crystal  space group  method  remark  result
Ti host with S solute at T = 500 K  -  ML-DFT (r2SCAN)  -  free energy of segregation to grain boundaries -0.51 eV
ScZn2  I41/amd  ML-DFT (r2SCAN)  -  shear modulus 48.0 GPa
Bi6CaO20V4  P-1, triclinic  ML-DFT (r2SCAN)  -  hole mass 5.0 m_e
Sb24Ge10As46S20 glass  -  ML-r²SCAN+D3  a learned potential made the glass  estimated gap without tail states 1.25 eV